## trigonal AlYO<sub>2</sub>S (space group No. 162)
ML-r2SCAN results
remark: without LO-TO splitting
highest zone-center phonon frequency: 706 cm⁻¹